# Properties predicted by machine learning for possibly hypothetical materials (not simulated directly)

Task: estimate the ML-r²SCAN with HSE06's shift result for amorphous N45Ca29Si26 oxide (remark: a learned potential made the glass; this method failed a lab check).
Answer: predicted E<sub>g</sub> (Tauc) 4.78 eV

Q: What does ML-r²SCAN with HSE06's shift give for Pb<sub>17.7</sub>Ge<sub>15.7</sub>Ta<sub>5</sub>O<sub>61.6</sub> glass (remark: a learned potential made the glass; this method failed a lab check)?
A: The predicted E<sub>g</sub> (Tauc) is 3.90 eV.

Task: estimate the ML-r²SCAN with HSE06's shift result for amorphous Si0.73B0.19Al0.08O0.93N0.62 (remark: a learned potential made the glass; this method failed a lab check).
Answer: predicted E<sub>g</sub> (Tauc) 5.32 eV

Q: What does ML-r²SCAN with HSE06's shift give for Si<sub>16.1</sub>Zn<sub>11.4</sub>Nb<sub>8.2</sub>O<sub>64.2</sub> glass (remark: a learned potential made the glass; this method failed a lab check)?
A: The predicted E<sub>g</sub> (Tauc) is 4.61 eV.

Task: estimate the ML-r²SCAN with HSE06's shift result for GeAsSbTe glass (atomic ratio Ge:As:Sb:Te = 7:15:27:51) (remark: a learned potential made the glass; this method failed a lab check).
Answer: predicted E<sub>g</sub> (Tauc) 0.60 eV

Task: estimate the ML-r²SCAN with HSE06's shift result for Hf<sub>20.2</sub>Al<sub>9.4</sub>Zr<sub>5.2</sub>O<sub>65.1</sub> glass (remark: a learned potential made the glass; this method failed a lab check).
Answer: predicted E<sub>g</sub> (Tauc) 5.45 eV

Task: estimate the ML-r²SCAN with HSE06's shift result for amorphous Ir69Al25B6 oxynitride with 20% N (remark: a learned potential made the glass; this method failed a lab check).
Answer: predicted E<sub>g</sub> (Tauc) 3.37 eV

Q: What does ML-r²SCAN with HSE06's shift give for GeTeSe glass (atomic ratio Ge:Te:Se = 19:72:9) (remark: a learned potential made the glass; this method failed a lab check)?
A: The predicted E<sub>g</sub> (Tauc) is 0.67 eV.

Task: estimate the ML-r²SCAN with HSE06's shift result for Al<sub>14.9</sub>W<sub>13</sub>Hf<sub>2.5</sub>Y<sub>1.3</sub>O<sub>68.3</sub> glass (remark: a learned potential made the glass; this method failed a lab check).
Answer: predicted E<sub>g</sub> (Tauc) 4.34 eV

Task: estimate the ML-r²SCAN with HSE06's shift result for amorphous As23Sb6Te49Se22 (remark: a learned potential made the glass; this method failed a lab check).
Answer: predicted E<sub>g</sub> (Tauc) 0.78 eV

Task: estimate the ML-r²SCAN with HSE06's shift result for Ti<sub>16.7</sub>Nb<sub>14.2</sub>O<sub>69</sub> glass (remark: a learned potential made the glass; this method failed a lab check).
Answer: predicted E<sub>g</sub> (Tauc) 4.06 eV

Task: estimate the ML-r²SCAN with HSE06's shift result for Hf<sub>23</sub>Zr<sub>5.3</sub>Ti<sub>5</sub>O<sub>66.7</sub> glass (remark: a learned potential made the glass; this method failed a lab check).
Answer: predicted E<sub>g</sub> (Tauc) 4.38 eV

Q: What does ML-r²SCAN with HSE06's shift give for Hf<sub>26.3</sub>Al<sub>7.4</sub>Sr<sub>1.4</sub>O<sub>65</sub> glass (remark: a learned potential made the glass; this method failed a lab check)?
A: The predicted E<sub>g</sub> (Tauc) is 5.58 eV.

Q: What does ML-r²SCAN with HSE06's shift give for Al<sub>29.6</sub>La<sub>10.4</sub>O<sub>60</sub> glass (remark: a learned potential made the glass; this method failed a lab check)?
A: The predicted E<sub>g</sub> (Tauc) is 6.10 eV.

Task: estimate the ML-r²SCAN with HSE06's shift result for amorphous Zn62Ge24W14 oxide (remark: a learned potential made the glass; this method failed a lab check).
Answer: predicted E<sub>g</sub> (Tauc) 3.75 eV

Q: What does ML-r²SCAN with HSE06's shift give for amorphous Sn65Ca25Li10 oxide (remark: a learned potential made the glass; this method failed a lab check)?
A: The predicted E<sub>g</sub> (Tauc) is 2.87 eV.

Task: estimate the ML-r²SCAN with HSE06's shift result for amorphous Bi60La24Al16 oxide (remark: a learned potential made the glass; this method failed a lab check).
Answer: predicted E<sub>g</sub> (Tauc) 3.24 eV

Q: What does ML-r²SCAN with HSE06's shift give for amorphous Ta71Ti17W12 oxide (remark: a learned potential made the glass; this method failed a lab check)?
A: The predicted E<sub>g</sub> (Tauc) is 4.26 eV.

Task: estimate the ML-r²SCAN with HSE06's shift result for amorphous W59Li23Al12B6 oxide (remark: a learned potential made the glass; this method failed a lab check).
Answer: predicted E<sub>g</sub> (Tauc) 4.30 eV

Task: estimate the ML-r²SCAN with HSE06's shift result for amorphous Al2O3-P2O5 (molar ratio 67:33) (remark: a learned potential made the glass; this method failed a lab check).
Answer: predicted E<sub>g</sub> (Tauc) 6.57 eV

Q: What does ML-r²SCAN with HSE06's shift give for AlTe<sub>4</sub> glass (remark: a learned potential made the glass; this method failed a lab check)?
A: The predicted E<sub>g</sub> (Tauc) is 0.75 eV.

Task: estimate the ML-r²SCAN with HSE06's shift result for Zr<sub>23.9</sub>La<sub>9.3</sub>Zn<sub>2.5</sub>O<sub>64.3</sub> glass (remark: a learned potential made the glass; this method failed a lab check).
Answer: predicted E<sub>g</sub> (Tauc) 5.18 eV

Q: What does ML-r²SCAN with HSE06's shift give for Hf<sub>32.8</sub>Sr<sub>8.2</sub>O<sub>29.5</sub>N<sub>29.5</sub> glass (remark: a learned potential made the glass; this method failed a lab check)?
A: The predicted E<sub>g</sub> (Tauc) is 3.23 eV.

Q: What does ML-r²SCAN with HSE06's shift give for amorphous Hf77Fe23 oxide (remark: a learned potential made the glass; this method failed a lab check)?
A: The predicted E<sub>g</sub> (Tauc) is 4.38 eV.